compound  symmetry  case  theory  remark  result
LaAgPoS  R-3m  Hf on La's site  ML-r2SCAN with HSE06 band edges  further charges may be stable  (+/0) donor level above the valence band 1.5 eV
Tb/InAlAs$_2$ (110)  -  -  ML-r²SCAN  -  specific interface energy γ$_i$ -3.0 J m⁻²
a-Al$_2$O$_3$ with a crystalline SnTiC$_2$ metal gate, with 2 O/nm² at the interface  -  -  ML-r²SCAN  a learned potential made the glass  unrelaxed W$_{ad}$ 2.4 J m⁻²
La$_{0.48}$Ge$_{0.35}$Mg$_{0.17}$O$_x$N$_y$ glass (N/(N+O) = 0.22)  -  -  ML-HSE06  a learned potential made the glass  predicted band gap including tail states 3.9 eV
Y (10-10) contact to ML GaS  -  -  ML-r2SCAN+rVV10 with HSE06 band edges  this method failed a lab check  n-type barrier height 1.7 eV
YFeRhSi$_2$  P4/nmm  -  ML-r²SCAN  -  plasma energy ħω_p 2.6 eV
VTc (100)/NdHg (110), fit 2  -  -  ML-r2SCAN+rVV10  this method failed a lab check  ideal work of separation 3.1 J m⁻²
Na3Ba3Bi2As  P-62m  Na on Bi's site, in the growth that favours it most  ML-r2SCAN with HSE06 band edges  further charges may be stable  formation energy for E$_F$ in the middle of the band gap 1.4 eV
Hf$_7$O$_{11}$N$_2$  P1  -  ML-HSE06  -  high-frequency relative permittivity 4.7
LaPtAl$_6$  P4/mmm  -  ML-r²SCAN  -  plasma energy ħω_p 4.3 eV
GaAuF$_6$  P-1  -  ML-HSE06  -  predicted VBM–CBM gap 4.1 eV
BaWO$_4$ (001) on top of CdSnAs$_2$ (110)  -  -  ML-r2SCAN+rVV10 with HSE06 band edges  -  valence band offset of BaWO$_4$ with respect to CdSnAs$_2$ -3.7 eV
Co3ZrO8  C2/m  -  ML-r2SCAN+U+rVV10  -  m$_e$* 4 m_0
GaAs/GaAs on Si0.75Ge0.25(001)  -  -  ML-HSE06 + SOC  this method failed a lab check  conduction band offset of the second layer with respect to the first layer 0.0 eV
Hf$_3$TiSi$_6$P$_2$  Amm2  -  ML-PBEsol + SOC  -  electron-phonon resistivity at 300 K 22 uOhm cm
Sc-terminated aluminium diboride-type ScB$_2$ (0001)–In (101) interface  -  -  ML-r2SCAN+rVV10  this method failed a lab check  ideal work of separation 2.4 J m⁻²
SrCoO2  Cmcm  (010) surface  ML-RPBE  -  O adsorption energy (RPBE) 1.2 eV
Tl2CdMnCl6  R3  -  ML-r2SCAN+rVV10  -  m$_e$* 0.7 m_0
Mg2Y on InAlAs2(001)  -  -  ML-r²SCAN  -  specific interface energy γ$_i$ -1.1 J m⁻²
Ba8Hf3Nb4O24  I4/mmm  -  ML-r²SCAN  -  shear elastic modulus 89 GPa
Ba$_{0.5}$Pb$_{0.5}$Hf$_{0.25}$Ti$_{0.75}$O$_3$–BiSc$_{0.75}$In$_{0.25}$O$_3$ heterointerface, pseudomorphic on SrSn$_{0.25}$Ti$_{0.75}$O$_3$(001)  -  -  an ML model of a dielectric-dependent hybrid + SOC  this method failed a lab check  conduction band offset of BiSc$_{0.75}$In$_{0.25}$O$_3$ with respect to Ba$_{0.5}$Pb$_{0.5}$Hf$_{0.25}$Ti$_{0.75}$O$_3$ 1.2 eV
antifluorite-type Li$_2$O (110)–TiN (001) interface  -  -  ML-r2SCAN+rVV10 with HSE06 band edges  -  n-type barrier height 2.6 eV
La$_5$IrPb$_2$ (111) surface  Pbam  -  an ML model of the study of adsorption in HSE06+D4 (starting from r2SCAN's structures)  -  H adsorption energy (HSE06+D4) -1.1 eV
Ca$_6$YSi$_2$AuO$_{14}$  P-1  at 300 kelvin  ML-r²SCAN  -  lattice thermal conductivity κ$_l$ in the absence of isotopic disorder 1.8 W/m·K
Sc2Nb7Zn16AgRh6  Pmc21  neutral Ag vacancy, Ag-rich  ML-r²SCAN  -  energy of formation 1.0 eV
Ag$_3$AuSe$_2$ (10-14) surface  R32  -  ML-r²SCAN  -  IP 5.4 eV
Sc$_2$Fe$_3$Cd$_5$  I4  -  ML-r²SCAN  -  E$_f$ 0.0 eV atom⁻¹
BeIn2GeN4  Amm2  -  ML-r²SCAN  -  high-frequency relative permittivity 6.3
Fm-3m AgBr(100) on R-3c InBO3(10-14)  -  -  ML-r2SCAN+rVV10 with HSE06 band edges  -  valence band offset of AgBr with respect to InBO$_3$ 2.1 eV
CsKMgTe2  Ibam  -  ML-r2SCAN+rVV10  -  predicted VBM–CBM gap 2.8 eV
C$_{12}$H$_{16}$O$_6$  P-1  -  ML-r2SCAN+rVV10  -  predicted VBM–CBM gap 4.1 eV
amorphous Si18As11Se71  -  -  ML-r2SCAN with HSE06's shift  a learned potential made the glass; this method failed a lab check  predicted Tauc band gap 1.9 eV